Machine-learning estimates, not calculations

[surrogate HSE] Si (silicon), palladium-tin pair (Pd_Si–Sn_Si): pair binding energy (positive means attraction) for Fermi level at the conduction band minimum = 0.13 eV
[ML-predicted HSE] β-Ga2O3 (space group C2/m), Ge on Ga's site next to Re on Ga's site: pair binding energy (positive means attraction) for Fermi level at the host's own trapped hole's level = -1.81 eV
[ML-estimated HSE] Cu2O (cuprous oxide) (space group Pn-3m), tungsten-sodium pair (W_Cu–Na_i): pair binding energy (positive means attraction) for Fermi level at the conduction band minimum = 0.71 eV
[ML-HSE] ordered Hf0.5Zr0.5O2 (space group Pc), calcium-yttrium pair (Ca_Zr–Y_Hf), an ordered alloy: pair binding energy (positive means attraction) for Ca_Zr^{×} + Y_Hf^{×} ⇌ (Ca_Zr–Y_Hf)^{×} = 0.6 eV
[surrogate HSE] GaAs (gallium arsenide), potassium-vacancy pair (K_Ga–V_As): pair binding energy (positive means attraction) for K_Ga′′ + V_As^{•} ⇌ (K_Ga–V_As)′ = 2.08 eV
[ML-HSE] GaN (gallium nitride), arsenic-sodium pair (As_N–Na_Ga): pair binding energy (positive means attraction) for As_N^{×} + Na_Ga′ ⇌ (As_N–Na_Ga)′ = 0.9 eV
[surrogate HSE] baddeleyite-type hafnium oxide, strontium-beryllium pair (Sr_Hf–Be_i): pair binding energy (positive means attraction) for Sr_Hf^{×} + Be_i^{••} ⇌ (Sr_Hf–Be_i)^{••} = 0.35 eV
[ML-HSE] bixbyite scandium oxide, yttrium-vacancy pair (Y_Sc–V_O): pair binding energy (positive means attraction) for neutral pair from neutral constituents = 0.1 eV
[ML-predicted HSE] alpha-quartz silica, phosphorus-potassium pair (P_O–K_i): pair binding energy (positive means attraction) for P_O^{••} + K_i^{•} ⇌ (P_O–K_i)^{•••} = -0.58 eV
[ML-predicted HSE] m-zirconia, aluminum-iodine pair (Al_Zr–I_O): pair binding energy (positive means attraction) for Al_Zr′ + I_O′ ⇌ (Al_Zr–I_O)′′ = 1.31 eV
[estimated HSE] θ-alumina (space group C2/m), chlorine-lithium pair (Cl_O–Li_i): pair binding energy (positive means attraction) for neutral pair from neutral constituents = 1.8 eV
[ML-HSE] ZnO (zinc oxide), beryllium-copper pair (Be_Zn–Cu_i): pair binding energy (positive means attraction) for Be_Zn^{×} + Cu_i^{•} ⇌ (Be_Zn–Cu_i)^{•} = 0.4 eV
[ML-predicted HSE] 4H-SiC (space group P63mc), vanadium (V, which isn't a vacancy) on C's site next to a vacancy of Si: pair binding energy (positive means attraction) for vanadium_C^{•} + V_Si^{×} ⇌ (vanadium_C–V_Si)^{•} = 3.92 eV
[ML-estimated HSE] cubic yttrium oxide, aluminum-gallium pair (Al_Y–Ga_Y): pair binding energy (positive means attraction) for Al_Y′ + Ga_Y′′ ⇌ (Al_Y–Ga_Y)′′′ = 0.15 eV
[ML-HSE] 2H-tungsten diselenide, lanthanum-niobium pair (La_W–Nb_W): pair binding energy (positive means attraction) for La_W^{×} + Nb_W′ ⇌ (La_W–Nb_W)′ = 0.16 eV
[ML-HSE] bixbyite indium oxide, arsenic-tellurium pair (As_O–Te_O): pair binding energy (positive means attraction) for As_O′ + Te_O^{×} ⇌ (As_O–Te_O)′ = 0.57 eV
[ML-HSE] AlN (aluminum nitride), arsenic-arsenic pair (As_N–As_N): pair binding energy (positive means attraction) for As_N^{•} + As_N^{••} ⇌ (As_N–As_N)^{•••} = 0.98 eV
[ML-predicted HSE] 2H-tungsten disulfide (space group P63/mmc), niobium-strontium pair (Nb_W–Sr_W): pair binding energy (positive means attraction) for neutral pair from neutral constituents = 0.48 eV
[estimated HSE] rhombohedral perovskite lanthanum aluminate, yttrium-fluorine pair (Y_La–F_i): pair binding energy (positive means attraction) for Y_La^{•} + F_i^{•} ⇌ (Y_La–F_i)^{••} = 0.25 eV
[ML-predicted HSE] zinc-blende ZnS (space group F-43m), Al on Zn's site next to O on S's site: pair binding energy (positive means attraction) for Fermi level in the middle of the gap = 0.2 eV
[ML-estimated HSE] β-silicon nitride (space group P63/m), aluminum-manganese pair (Al_Si–Mn_Si): pair binding energy (positive means attraction) for Al_Si′ + Mn_Si^{•} ⇌ (Al_Si–Mn_Si)^{×} = 0.72 eV
[ML-predicted HSE] CdTe (cadmium telluride), nitrogen-tellurium pair (N_Te–Te_i): pair binding energy (positive means attraction) for N_Te′ + Te_i^{•} ⇌ (N_Te–Te_i)^{×} = 0.88 eV
[ML-estimated HSE] AlAs (aluminum arsenide), carbon-iodine pair (C_Al–I_As): pair binding energy (positive means attraction) for neutral pair from neutral constituents = 1.92 eV
[ML-estimated HSE] MgO (space group Fm-3m), Li on Mg's site next to N on O's site: pair binding energy (positive means attraction) for Li_Mg′ + N_O′ ⇌ (Li_Mg–N_O)′′ = -0.65 eV